Please note that all values here are machine-learned estimates of the indicated method's results, not actual calculations or measurements. Some random noise has been added.

With the ML-r2SCAN functional, the dopant segregation energy for Sn on SiGe(001) with the Na_i defect at the interface (remark: an idealized interface) works out to about -2.02 eV.
With the ML-r2SCAN functional, the segregation energy for an interstitial Sc atom at an interface site in the amorphous TiZrO4/Ge(001) stack (remark: an idealized interface; a learned potential made the glass) works out to -4.3 eV.
The solute segregation energy (energy with the dopant at its preferred interface site less that with it in the semiconductor) obtained with ML-r2SCAN for an extra Mn atom between lattice sites where amorphous Ta0.7La0.3O2.2 meets Si(001) (remark: an idealized interface; a learned potential made the glass) is -0.1 eV.
Note that the ML-r2SCAN best-site segregation energy (interface minus semiconductor interior) for the H_i defect at the Zr2Si/Ge(001) interface (remark: an idealized interface) is -1.2 eV.
Density functional theory with ML-r2SCAN puts the minimum segregation energy (interface minus semiconductor interior, at the most favourable site) for the amorphous TiO2/Si(001) heterointerface hosting Bi on a host lattice site (remark: an idealized interface; a learned potential made the glass) at -0.6 eV.
Note on the B_i defect at the interface that Si(111) forms with Ir2Si (remark: an idealized interface): dopant segregation energy (best interface site relative to the semiconductor interior, negative if the interface is preferred) with ML-r2SCAN is about -3.59 eV.
ML-r2SCAN predicts the dopant segregation energy (positive if the dopant prefers the semiconductor interior to every interface site) for Ge on a host lattice site at the interface between VN (rock salt) and Si(110) (remark: an idealized interface) to be -0.4 eV.
